Within ML-r2SCAN meta-GGA, Mn(N2H4)(SO4) (space group Pccn) is found to have a static dielectric constant κ of 6.4.
Within ML-r2SCAN meta-GGA, rhombohedral ZnMg$_{3}$S$_{4}$ (space group R3m) is found to have a static dielectric constant κ of 7.
Within ML-HSE06 hybrid DFT, rhombohedral La$_{6}$Cd$_{2}$PbSe$_{4}$S$_{8}$ (space group R3m) is found to have a static dielectric constant κ of 18.
monoclinic Cd$_{3}$(PO$_{4}$)$_{2}$·2H$_{2}$O (space group C2/c) was studied in ML-r2SCAN meta-GGA, where its static dielectric constant κ equals 8.